Estimates from a network trained on simulations for possibly hypothetical materials (not simulated directly):

Q: What does ML-r2SCAN+rVV10 with HSE06 band edges give for the cubic Fe (100)/orthorhombic Sr<sub>2</sub>Ta<sub>2</sub>O<sub>7</sub> (010) interface (remark: this method failed a lab check)?
A: The n-type barrier height is 0.0 eV.

Task: estimate the ML-r2SCAN+rVV10 with HSE06 band edges result for the tetragonal Mn<sub>3</sub>Ga (001)/hexagonal GaN (10-10) interface (remark: this method failed a lab check).
Answer: n-type barrier height 1.1 eV

Q: What does ML-r2SCAN+rVV10 with HSE06 band edges give for the hexagonal Tb (0001)/monoclinic Ta<sub>2</sub>O<sub>5</sub> (100) interface (remark: this method failed a lab check; 4f levels left out)?
A: The n-type barrier height is 0.4 eV.

Task: estimate the ML-r2SCAN+rVV10 with HSE06 band edges result for P63/mmc Er(0001) on Pnma ScAlO3(100) (remark: this method failed a lab check; 4f levels left out).
Answer: n-type barrier height 1.7 eV

Q: What does ML-r2SCAN+rVV10 with HSE06 band edges give for the cubic ThN (100)/cubic RuSi (100) interface (remark: this method failed a lab check)?
A: The n-type barrier height is 0.5 eV.

Q: What does ML-r2SCAN+rVV10 with HSE06 band edges give for the cubic FeRh (110)/tetragonal Bi<sub>2</sub>OS<sub>2</sub> (001) interface (remark: this method failed a lab check)?
A: The n-type barrier height is -0.4 eV.

Q: What does ML-r2SCAN+rVV10 with HSE06 band edges give for the fcc Au (100)/cubic ScNiBi (100) interface (remark: this method failed a lab check)?
A: The n-type barrier height is 0.3 eV.

Task: estimate the ML-r2SCAN+rVV10 with HSE06 band edges result for the fcc Al (111)/rhombohedral LiRhO<sub>2</sub> (10-14) interface (remark: this method failed a lab check).
Answer: n-type barrier height 1.4 eV

Q: What does ML-r2SCAN+rVV10 with HSE06 band edges give for the hexagonal Zn (0001)/cubic InP (110) interface (remark: this method failed a lab check)?
A: The n-type barrier height is 0.4 eV.

Task: estimate the ML-r2SCAN+rVV10 with HSE06 band edges result for Fm-3m Al(111) on Pnna SnWO4(010) (remark: this method failed a lab check).
Answer: n-type barrier height 0.2 eV

Task: estimate the ML-r2SCAN+rVV10 with HSE06 band edges result for the orthorhombic YSi (010)/InSe (0001) [P6<sub>3</sub>/mmc] interface (remark: this method failed a lab check).
Answer: n-type barrier height 0.3 eV

Q: What does ML-r2SCAN+rVV10 with HSE06 band edges give for P63/mmc Zr(0001) on Pm-3m KMgF3(100) (remark: this method failed a lab check)?
A: The n-type barrier height is 2.9 eV.

Task: estimate the ML-r2SCAN+rVV10 with HSE06 band edges result for the cubic NiAl (111)/hexagonal CaP (10-10) interface (remark: this method failed a lab check).
Answer: n-type barrier height 0.4 eV

Q: What does ML-r2SCAN+rVV10 with HSE06 band edges give for Pm-3m CoAl(111) on P-3m1 HfSe2(0001) (remark: this method failed a lab check)?
A: The n-type barrier height is 0.2 eV.

Q: What does ML-r2SCAN+rVV10 with HSE06 band edges give for the tetragonal Ta<sub>2</sub>Si (101)/monoclinic ZnWO<sub>4</sub> (110) interface (remark: this method failed a lab check)?
A: The n-type barrier height is 0.5 eV.

Task: estimate the ML-r2SCAN+rVV10 with HSE06 band edges result for the tetragonal TiAlN<sub>2</sub> (001) [rock salt (100)]/cubic K<sub>2</sub>PdCl<sub>6</sub> (111) interface (remark: this method failed a lab check).
Answer: n-type barrier height 0.4 eV